MoO2F2 (molybdenum difluoride dioxide) (space group Cmcm), (001) face; ML-r²SCAN; valence band maximum below the vacuum level 9.28 eV
Nb (niobium metal) (space group Im-3m), single hafnium impurity atom; ML-r²SCAN; solution energy referenced to the solute's elemental chemical potential 0.28 eV
MgTe (magnesium telluride) (space group P6_3/mmc), Ho_Te, growth conditions giving the lowest defect formation energy; ML-r2SCAN+rVV10 with HSE06 band edges (remark: further charges may be stable); defect formation enthalpy with the Fermi energy at midgap 2.21 eV
Ba2Ag3RhF12 (space group R-3m); ML-r2SCAN+U; E_form -2.36 eV per atom
In0.3125Al0.125Ga0.5625As/aluminum arsenide heterostructure, coherently strained to (001)-oriented In0.25Al0.75As; ML-HSE06 + spin-orbit coupling (remark: this method failed a lab check); VBO (In0.3125Al0.125Ga0.5625As relative to AlAs) 0.46 eV
zinc(0001) on a brookite-type titanium dioxide (110) substrate; ML-r2SCAN+rVV10 with HSE06 band edges; φBn 0.42 eV
Ca3ScZr2As6 (space group C2/m); ML-r²SCAN; plasma energy 2.72 eV
Ba(110) on LaScO3(100) (orthorhombic perovskite structure); ML-r2SCAN+rVV10 (remark: this method failed a lab check); work of separation 0.93 J/m²
Ti3Al2InSi6N9 (space group Pmmn), (001) surface; ML-BEEF-vdW, on RPBE's structures; energy of adsorption Ead of hydrogen at the BEEF-vdW level 0.00 eV
CaMg3Be2Zn3Te7O2 (space group C2), (100) surface; ML-r²SCAN; valence band maximum below the vacuum level 5.37 eV
Cs4Sr2Bi2O7 (space group P-4); ML-r²SCAN; εs 9.9
Cd3BeTe4 (space group P-43m), Ag_Cd; ML-r2SCAN+rVV10 with HSE06 band edges (remark: further charges may be stable); acceptor level (0/−1) above Ev 0.24 eV
Cu3Au(111)/1L-SnO junction; ML-r2SCAN+rVV10 with HSE06 band edges (remark: this method failed a lab check); φBn 1.48 eV
Ni25La9 (space group P-3); ML-r²SCAN; E_form -0.24 eV per atom
AgAlTeS (space group I2_12_12_1); ML-HSE06; ion-clamped dielectric constant 6.19
LaNbO3(TeO3) (space group P-1), 300 K; ML-r²SCAN; lattice thermal conductivity κ_pure of isotopically pure material 2.62 W/(m·K)
Sr3Mn3ReGe8 (space group Ccce); ML-r²SCAN; plasma energy 2.02 eV
Hf3Zr3Ga2O2 (space group Pm-3m); ML-r²SCAN; E_form -1.31 eV per atom
Rb2Ca3Ti4P6WO30 (space group R3c); ML-r²SCAN; modulus of elasticity in shear 50 GPa
Cu3Si (tricopper silicide) (space group P4/nmm); ML-r²SCAN; bulk modulus K 156 GPa
hexagonal LaGa2(0001) contact to monoclinic Ga4GeO8(20-1); ML-r2SCAN+rVV10 with HSE06 band edges (remark: this method failed a lab check); φBn 0.20 eV
Cs2SrCaAs2 (space group P-4m2); ML-HSE06; predicted energy gap 1.98 eV
CsAu2F7 (space group C2/c), O_F; ML-r2SCAN with HSE06 band edges (remark: further charges may be stable); donor level (+1/0) above Ev 0.66 eV
a-Se-As-Si-Ga (18 at.% As, 16 at.% Si and 9 at.% Ga, balance Se); ML-HSE06 (remark: a learned potential made the glass); predicted bandgap energy with band tails omitted 2.44 eV
In3Ca on top of a-SiO2; ML-r²SCAN (remark: a learned potential made the glass); rigid work of separation 1.21 J/m²
(101) AgCd2AlO4 surface (space group I-42m); ML-r²SCAN; valence band maximum below the vacuum level 5.79 eV
Ti2Ga/AlGaSb2(001) metal-semiconductor junction; ML-r²SCAN; areal energy density of the interface 0.73 J/m²
LiScMgN2 (space group P3m1); ML-r²SCAN; modulus of elasticity in shear 110 GPa
Cmc21 Si2N2O(110) on F-43m BAs(111)B, fit 3; ML-r2SCAN+rVV10 (remark: this method failed a lab check); work of separation 2.00 J/m²
amorphous SiO2/HfO2 with a mixed-oxide dipole layer (75% Ra, 25% Ge); ML-r²SCAN (remark: a learned potential made the glass; this method failed a lab check; the HfO2 is largely crystalline); shift in threshold voltage -1.008 V
(11-1) SnGe2O6 surface (space group C2/c); ML-r²SCAN; valence band maximum below the vacuum level 8.14 eV
(310) SrCa4Rh2 surface (space group Ima2); ML-r²SCAN; work function Φ 2.69 eV